formula & theory & electron barrier height [eV] \\
\hline
fluorite-type BaF$_{2}$(111) with a CuAu(101) overlayer & ML-r2SCAN+rVV10 with HSE06 band edges & 3.85 \\